{"compound": "SrZnNiTi3O9", "space_group": "P21/c", "method": "ML-r2SCAN+U and HSE06", "elastic stiffness C12 [GPa]": 101}
{"compound": "chrome carbide", "space_group": "No. 166", "method": "ML-r²SCAN", "elastic stiffness C12 [GPa]": 111}
{"compound": "Mo3FeRu2", "space_group": "No. 65", "method": "ML-r²SCAN", "elastic stiffness C12 [GPa]": 182}
{"compound": "Mg2Mn11Si3Ge3B6", "space_group": "I-42m", "method": "ML-r²SCAN", "elastic stiffness C12 [GPa]": 59}